{"formula": "Ir3Ta2BaSb3", "sg": "Cc, No. 9", "xc": "ML-DFT (r2SCAN)", "predicted V(dE_g/dV) [eV]": 0.18}
{"formula": "C7H5Cl2O2Tc", "sg": "P2_1/m, No. 11", "xc": "ML-r2SCAN+rVV10", "predicted V(dE_g/dV) [eV]": 0.36}